A fitted model's guesses for materials that may not exist.

When the Bi₃LuSb₂O₁₁ (010) surface (space group Pc) is calculated with ML-r²SCAN, the ionisation energy is 6.3 eV. We ran ML-r2SCAN+D4 on the (100) surface of As2O2S (space group C2/m) and found that its ionisation energy is 5.7 eV.